Properties predicted by machine learning for possibly hypothetical materials (not simulated directly)

SrSc2TiS6 in C2/m, interstitial S | ML-HSE06 (remark: further charges may be stable) | donor ionization energy (+/0): 1.46 eV
monoclinic Ca₄TiN₄ in P2₁/c, Nb replacing Ti | ML-DD-RSH-CAM (remark: further charges may be stable) | donor ionization energy (+/0): 0.17 eV
triclinic SrWON₂ in P1, interstitial H | ML-HSE06 (remark: further charges may be stable) | donor ionization energy (+/0): 0.00 eV
monoclinic Ag₂P₄O₁₁ in C2/m, Ag self-interstitial | ML-HSE06 (remark: further charges may be stable) | donor ionization energy (+/0): 1.11 eV
Mg2Al4Si5O18 in Cccm, Si vacancy | ML-r2SCAN with HSE06 band edges (remark: further charges may be stable) | donor ionization energy (+/0): 5.01 eV
monoclinic Ba₂GeTe₂Se₂ in P2₁/m, Sb replacing Ge | ML-HSE06 (remark: further charges may be stable) | donor ionization energy (+/0): 0.91 eV
Cu2ZnGeS4 in I-4, Cr on Cu's site | ML-r2SCAN+rVV10 with HSE06 band edges (remark: further charges may be stable) | donor ionization energy (+/0): 0.99 eV
cubic ordered In₀.₇₅Al₀.₂₅As in P4̄3m, Sn replacing In | ML-DD-RSH-CAM (remark: further charges may be stable) | donor ionization energy (+/0): 0.00 eV
rhombohedral KLaTe₂ in R3̄m, Ba replacing K | ML-r2SCAN+rVV10 with HSE06 band edges (remark: further charges may be stable) | donor ionization energy (+/0): 0.05 eV
CeRhO3 in Pnma, interstitial Rh | ML-HSE06 (remark: further charges may be stable) | donor ionization energy (+/0): 0.92 eV
monoclinic C₆H₈O₅ in P2/c, O self-interstitial | ML-HSE06 (remark: further charges may be stable) | donor ionization energy (+/0): 4.93 eV
orthorhombic CsRbPbSnBi₂ in P2₁2₁2₁, vacant Sn site | ML-HSE06 (remark: further charges may be stable) | donor ionization energy (+/0): 0.82 eV
tetragonal GaAsO₄ in P4̄2c, Si replacing Ga | ML-DD-RSH-CAM (remark: further charges may be stable) | donor ionization energy (+/0): 1.18 eV
cubic ordered Mg₀.₇₅Zn₀.₂₅Te in P4̄3m, Co replacing Zn | ML-HSE06 (remark: further charges may be stable) | donor ionization energy (+/0): 2.82 eV
cubic CdS in Fm3̄m, Cl replacing S | ML-DD-RSH-CAM (remark: further charges may be stable) | donor ionization energy (+/0): 0.03 eV
orthorhombic Ba₃GeO in Pnma, Tb replacing Ba | ML-HSE06 (remark: further charges may be stable; 4f levels left out) | donor ionization energy (+/0): 0.00 eV
In2O3 in R-3c, Al on In's site | ML-HSE06 (remark: further charges may be stable) | donor ionization energy (+/0): 2.07 eV
monoclinic Ba₂CaB₂As₄ in C2/m, Pr replacing Ca | ML-HSE06 (remark: further charges may be stable; 4f levels left out) | donor ionization energy (+/0): 0.06 eV
tetragonal BGaP₂ in P4̄m2, antisite P on the Ga sublattice | ML-r2SCAN with HSE06 band edges (remark: further charges may be stable) | donor ionization energy (+/0): 0.55 eV
SrFeGa3O7 in Cmm2, Ga vacancy | ML-HSE06 (remark: further charges may be stable) | donor ionization energy (+/0): 2.95 eV
hexagonal TlP in P6₃mc, Pb replacing Tl | ML-r2SCAN+rVV10 with HSE06 band edges (remark: further charges may be stable) | donor ionization energy (+/0): 0.00 eV
monoclinic Lu₄ZrCd₄Ag₂O₁₃ in Pm, In replacing Cd | ML-DD-RSH-CAM (remark: further charges may be stable) | donor ionization energy (+/0): 0.30 eV
γ-orthorhombic B, substitutional Al impurity | ML-r2SCAN with HSE06 band edges (remark: further charges may be stable) | donor ionization energy (+/0): 1.43 eV
orthorhombic Ga₂GeO₅ in Cmcm, Co replacing Ga | ML-r2SCAN with HSE06 band edges (remark: further charges may be stable) | donor ionization energy (+/0): 3.25 eV